formula & space group & theory & plasma energy [eV] \\
\hline
cubic Ti$_{3}$OBr$_{3}$ & I$\bar{4}$3m & ML-r²SCAN & 1.0 \\
tetragonal ordered Mg$_{2}$In$_{2.5}$Al$_{0.5}$ & P4/mmm & ML-r²SCAN & 8.3 \\